A fitted model's guesses for real and hypothetical materials (not calculations).

Q: What does ML-r²SCAN+rVV10 and r²SCAN give for Hf2BrN2Cl (space group P21/c)?
A: The infrared intensity I_IR of the strongest IR-active phonon is 2374 km/mol.

Q: What does ML-r2SCAN give for Al4NiCS5 (space group R-3)?
A: The infrared intensity I_IR of the strongest IR-active phonon is 2147 km/mol.

Task: estimate the ML-r2SCAN result for Cu2InTlO3S (space group P1).
Answer: infrared intensity I_IR of the strongest IR-active phonon 718 km/mol

Task: estimate the ML-r²SCAN+U and HSE06 result for CaLa2CrO6 (space group P-1).
Answer: infrared intensity I_IR of the strongest IR-active phonon 1387 km/mol

Task: estimate the ML-r²SCAN+rVV10 and HSE06 result for Ca2Y2Mn2Ga8Co2Se21 (space group P2/c).
Answer: infrared intensity I_IR of the strongest IR-active phonon 782 km/mol

Task: estimate the ML-r²SCAN+rVV10 and r²SCAN result for GeSb2Se2 (space group R-3).
Answer: infrared intensity I_IR of the strongest IR-active phonon 548 km/mol

Task: estimate the ML-r²SCAN and PBEsol+U result for CoGa2S4 (space group I-4).
Answer: infrared intensity I_IR of the strongest IR-active phonon 713 km/mol

Q: What does ML-r²SCAN and HSE06 give for Ba3Cu2In2F16 (space group P21)?
A: The infrared intensity I_IR of the strongest IR-active phonon is 448 km/mol.

Task: estimate the ML-r²SCAN+rVV10 and r²SCAN result for InAlP2S8 (space group P222).
Answer: infrared intensity I_IR of the strongest IR-active phonon 1088 km/mol

Q: What does ML-r2SCAN give for InCS3 (space group P21/c)?
A: The infrared intensity I_IR of the strongest IR-active phonon is 902 km/mol.

Task: estimate the ML-r2SCAN result for Sr7NiPd8O24 (space group Cmcm).
Answer: infrared intensity I_IR of the strongest IR-active phonon 3739 km/mol

Task: estimate the ML-r2SCAN result for CdCaO2 (space group Pna21).
Answer: infrared intensity I_IR of the strongest IR-active phonon 535 km/mol

Task: estimate the ML-r²SCAN+rVV10 and r²SCAN result for Mg6Sb4As3P5 (space group P-43m).
Answer: infrared intensity I_IR of the strongest IR-active phonon 2378 km/mol

Q: What does ML-r²SCAN+rVV10 and r²SCAN give for Be3Cd21Hg8Se32 (space group I-42m)?
A: The infrared intensity I_IR of the strongest IR-active phonon is 1169 km/mol.

Q: What does ML-r²SCAN and PBEsol+U give for BaPr2GeTe5 (space group I4/mcm)?
A: The infrared intensity I_IR of the strongest IR-active phonon is 650 km/mol.

Task: estimate the ML-PBEsol+U result for Mg2CdPt3O9 (space group Cm).
Answer: infrared intensity I_IR of the strongest IR-active phonon 1475 km/mol

Task: estimate the ML-r²SCAN+rVV10 and r²SCAN result for WMo3Se2S6 (space group P-6m2).
Answer: infrared intensity I_IR of the strongest IR-active phonon 86 km/mol

Q: What does ML-r2SCAN give for Ca2Bi2Te5 (space group P-1)?
A: The infrared intensity I_IR of the strongest IR-active phonon is 636 km/mol.

Q: What does ML-r²SCAN+rVV10 and r²SCAN give for Ga4Te3Se3 (space group C2/m)?
A: The infrared intensity I_IR of the strongest IR-active phonon is 402 km/mol.

Task: estimate the ML-r²SCAN+rVV10 and r²SCAN result for K6SeBr4 (space group P4/mnc).
Answer: infrared intensity I_IR of the strongest IR-active phonon 277 km/mol

Q: What does ML-r2SCAN give for RuSi (space group P213)?
A: The infrared intensity I_IR of the strongest IR-active phonon is 1052 km/mol.

Task: estimate the ML-r²SCAN and HSE06 result for CsSr3RuO6 (space group R-3c).
Answer: infrared intensity I_IR of the strongest IR-active phonon 2539 km/mol

Q: What does ML-r2SCAN give for CaIn2O4 (space group P3m1)?
A: The infrared intensity I_IR of the strongest IR-active phonon is 1439 km/mol.

Q: What does ML-r²SCAN+rVV10 and r²SCAN give for TlSn2Cl5 (space group I4/mcm)?
A: The infrared intensity I_IR of the strongest IR-active phonon is 794 km/mol.

Q: What does ML-r2SCAN give for Ca3Te2Pt3S11O2 (space group Cmcm)?
A: The infrared intensity I_IR of the strongest IR-active phonon is 1281 km/mol.

Q: What does ML-r²SCAN+U and HSE06 give for SrV2O5 (space group Pmmn)?
A: The infrared intensity I_IR of the strongest IR-active phonon is 1858 km/mol.

Q: What does ML-r2SCAN give for RbK2YV2O8 (space group P-3m1)?
A: The infrared intensity I_IR of the strongest IR-active phonon is 7155 km/mol.

Task: estimate the ML-r2SCAN result for YZrO3 (space group C2).
Answer: infrared intensity I_IR of the strongest IR-active phonon 642 km/mol

Task: estimate the ML-r2SCAN result for alpha-Bi2B8O15.
Answer: infrared intensity I_IR of the strongest IR-active phonon 3523 km/mol

Task: estimate the ML-r²SCAN+rVV10 and r²SCAN result for Tl2Pb3I8 (space group C2/m).
Answer: infrared intensity I_IR of the strongest IR-active phonon 326 km/mol

Task: estimate the ML-r2SCAN result for ErMoO4Cl (space group P-1).
Answer: infrared intensity I_IR of the strongest IR-active phonon 1255 km/mol

Q: What does ML-r2SCAN give for HgAl2S4 (space group Fd-3m)?
A: The infrared intensity I_IR of the strongest IR-active phonon is 2856 km/mol.